Surrogate-model predictions for known or invented materials (not calculations):

Sn₇Pt₃ (Im3̄m, #229) by ML-r²SCAN → phonon zero-point energy E_ZP 19.8 meV atom⁻¹
K (110) on a LaScO₃ (001) substrate by ML-r2SCAN+rVV10 → interface distance d_int 2.27 angstrom